Formula, Space group, System, Theory, Remark, Ionization potential (IP) [eV]
BaVO3(311) surface, C222_1, from the bulk band edges, ML-r2SCAN+U, -, 4.2
Ba4CuAsS3(10-10) surface, P6_3/mmc, from the bulk band edges, ML-DFT-HSE06, -, 3.0
MnGeO4, Pbcn, "(110) surface, from the bulk band edges", ML-DFT-r2SCAN, -, 8.1
CuCd2InS4(101) surface, I-42m, from the bulk band edges, ML-DFT-r2SCAN, -, 5.5
SrRhH5(100) surface, Pbcm, from the bulk band edges, ML-DFT-HSE06, -, 5.7
Ca4MnFe3O10(011) surface, P2_1/c, from the bulk band edges, ML-DFT-HSE06, -, 4.8
MgY2O4(310) surface, Fd-3m, from the bulk band edges, ML-DFT-HSE06, -, 6.1
BaNdAlS4(10-1) surface, P2_1/m, from the bulk band edges, ML-DFT-r2SCAN, 4f levels left out, 4.6